Learned estimates of DFT results for materials that may not exist (not calculations):

formula & functional & remark & barrier height for electrons going from Zn$_{0.25}$Cd$_{0.75}$Se to In$_{0.4375}$Al$_{0.5625}$As$_{0.875}$Sb$_{0.125}$ [eV] \\
\hline
Zn0.25Cd0.75Se/In0.4375Al0.5625As0.875Sb0.125 on InAs(001) & ML-HSE06 with spin–orbit coupling & this method failed a lab check & 0.4 \\